ML estimates for known or invented materials (not calculations)

With ML-r²SCAN+rVV10, we obtain for C26H18I2As2Ni (space group P-1) an estimated electronic band gap of 1.8 eV.
Calculations on ScSrO3 (space group #148) with ML-DFT (r2SCAN) yield an incompressibility of 114 GPa.